{"compound": "K2Y2B2TeO10", "space_group": "P21/c", "method": "ML-r²SCAN", "total IR intensity [km/mol]": 13015}
{"compound": "Co4GeSiC2", "space_group": "P-6m2", "method": "ML-r²SCAN", "Young's modulus [GPa]": 268}